Estimates for ideal, clean interfaces

| formula | functional | remark | result |
|---|---|---|---|
| Fm-3m NaI(100) on I4/mmm Ba2PbO4(110) | ML-r2SCAN+rVV10 | - | work of separation per unit area 0.5 J/m² |
| hexagonal molybdenum phosphide (10-11)/orthorhombic YGe(010) | ML-r2SCAN+rVV10 | - | work of separation per unit area 3.19 J/m² |
| hexagonal Pm(0001)/A15 Nb3Au(111) | ML-r2SCAN+rVV10 | - | work of separation per unit area 3.17 J/m² |
| hexagonal NbAu2(10-10)/tetragonal barium molybdate (101) | ML-r2SCAN+rVV10 | this method failed a lab check: work of separation | work of separation per unit area 1.44 J/m² |
| hexagonal Ba4Ta2O9(0001)/loellingite iron diarsenide (001) | ML-r2SCAN+rVV10 | - | work of separation per unit area 0.54 J/m² |
| trigonal lanthanum oxyselenide (0001)/β-Zr2N2S(0001) | ML-r2SCAN+rVV10 | - | work of separation per unit area 1.45 J/m² |
| cubic YIr2(110)/hexagonal rhenium(10-10) | ML-r2SCAN+rVV10 | - | work of separation per unit area 4.65 J/m² |
| orthorhombic niobium monoboride (111)/tetragonal Hf3Te2(001) | ML-r2SCAN+rVV10 | - | work of separation per unit area 1.12 J/m² |
| CsCl-type ErMg(110)/cubic zirconium dodecaboride (110) | ML-r2SCAN+rVV10 | - | work of separation per unit area 4.17 J/m² |
| monoclinic niobium diantimonide (001)/cubic Ni3Ge(110) | ML-r2SCAN+rVV10 | - | work of separation per unit area 4.09 J/m² |
| potassium(110)/strontium molybdate (112) (scheelite structure) | ML-r2SCAN+rVV10 | this method failed a lab check: a work of adhesion's change between two substrates | interface separation energy 0.64 J/m² |
| tetragonal tin(100)/tetragonal Mo3B2(110) | ML-r2SCAN+rVV10 | - | work of separation per unit area 3.26 J/m² |
| rhombohedral thallium bismuth sulfide (0001)/orthorhombic Rb2PtS2(011) | ML-r2SCAN+rVV10 | - | work of separation per unit area 0.32 J/m² |
| R3m NiS(10-11) on I4/mmm Mn2Au(110) | ML-r2SCAN+rVV10 | - | work of separation per unit area 2.06 J/m² |
| tetragonal diiron boride (101)/MAX-phase V2GaC(0001) | ML-r2SCAN+rVV10 | - | work of separation per unit area 5.16 J/m² |
| monoclinic strontium dialuminate (100)/rhombohedral sodium azide (01-12) | ML-r2SCAN+rVV10 | - | work of separation per unit area 0.45 J/m² |
| body-centered cubic lithium(111)/face-centered cubic gold(111) | ML-r2SCAN+rVV10 | - | work of separation per unit area 2.45 J/m² |
| bcc chromium(100)/hexagonal indium nitride (10-10) | ML-r2SCAN+rVV10 | this method failed a lab check: work of separation | work of separation per unit area 2.38 J/m² |
| C2/m NbTe2(20-1) on 4H SiC(11-20) | ML-r2SCAN+rVV10 | this method failed a lab check: work of separation | work of separation per unit area 0.43 J/m² |
| tetragonal thorium oxytelluride (001)/cubic cesium auride (110) | ML-r2SCAN+rVV10 | - | work of separation per unit area 0.34 J/m² |
| P-4m2 AlGaAs2(001) [zincblende (100)] on I41/a SrZnF4(001) | ML-r2SCAN+rVV10 | - | work of separation per unit area 0.93 J/m² |
| Fm-3m PrH2(110) on P-6m2 WC(10-11) | ML-r2SCAN+rVV10 | - | work of separation per unit area 2.75 J/m² |
| body-centered cubic lithium(110)/cubic HfPdSn(100) | ML-r2SCAN+rVV10 | this method failed a lab check: work of separation | work of separation per unit area 1.84 J/m² |
| α-CaF2(110)/tetragonal Si3Ge(110) [diamond structure (100)] | ML-r2SCAN+rVV10 | - | work of separation per unit area 0.62 J/m² |